Crystal, Symmetry, System, Functional, Volumetric specific heat at constant volume [MJ/(m³ K)]
BaCaMgSbAs, #36, T = 300 K, ML-r²SCAN+rVV10, 1.29